Formula & Method & Unrelaxed work of adhesion [J/m^2] \\
\hline
single-layer WSe$_{2}$ contacted by TiS$_{2}$ & ML-r2SCAN+rVV10 & 0.31 \\
single-layer GaTe contacted by Ni(100) & ML-r2SCAN+rVV10 & 1.36 \\